Output of a DFT surrogate for known or invented materials:

With ML-DFT (r2SCAN), we obtain for Sc2Ge9Ag (space group No. 123) a solar absorptance αs (opaque) of 24.0 %.